| Crystal | Space group | Method | Reflectance (650 nm) [%] |
|---|---|---|---|
| AsRuGe | P-62m | ML-DFT (r2SCAN) | 45.8 |
| Al$_{2}$AgTiCa | #44 | ML-DFT (r2SCAN) | 55.0 |
| La2MgPd2 | Fdd2 | ML-DFT (r2SCAN) | 60.8 |
| LaCuGeIn | #216 | ML-DFT (r2SCAN) | 60.0 |
| Au$_{2}$Ir$_{8}$Zn$_{12}$Sr | #63 | ML-DFT (r2SCAN) | 56.8 |
| Sc$_{5}$As$_{4}$Te | #148 | ML-DFT (r2SCAN) | 38.6 |
| Pd$_{2}$CaSb$_{2}$ | #139 | ML-DFT (r2SCAN) | 45.6 |
| Ni$_{3}$B$_{4}$Ru | #8 | ML-DFT (r2SCAN) | 54.0 |
| In$_{2}$CuS$_{4}$ | #227 | ML-DFT (r2SCAN) | 9.4 |
| Fe4NiZn4 | I4/mmm | ML-DFT (r2SCAN) | 59.6 |
| GaRhCoNb | #216 | ML-DFT (r2SCAN) | 53.6 |
| CuCaBaS$_{3}$ | #12 | ML-DFT (r2SCAN) | 10.7 |
| MgCuPdBa | #160 | ML-DFT (r2SCAN) | 62.7 |
| AuY$_{2}$Te | #63 | ML-r2SCAN+rVV10 | 43.0 |
| Rh$_{4}$HfAgSc$_{2}$ | #166 | ML-DFT (r2SCAN) | 54.1 |
| AlAg$_{5}$ | #65 | ML-DFT (r2SCAN) | 87.1 |
| Pd$_{2}$Mn | #62 | ML-DFT (r2SCAN) | 60.3 |
| Mo$_{4}$BP$_{3}$ | #194 | ML-DFT (r2SCAN) | 53.0 |
| PtPuAs$_{2}$ | #42 | ML-DFT (r2SCAN) | 50.7 |
| Pt$_{4}$Pd$_{5}$Sn$_{5}$Cu$_{6}$ | #5 | ML-DFT (r2SCAN) | 60.1 |
| SnPd$_{2}$Mg$_{3}$ | #123 | ML-DFT (r2SCAN) | 80.0 |
| CsSr2NdZn3Si20 | P42/mmc | ML-DFT (r2SCAN) | 43.9 |
| InAu$_{4}$Ti | #123 | ML-DFT (r2SCAN) | 56.8 |
| Ni$_{3}$Sn$_{5}$As$_{10}$Pt$_{2}$Rh$_{5}$ | #6 | ML-DFT (r2SCAN) | 51.7 |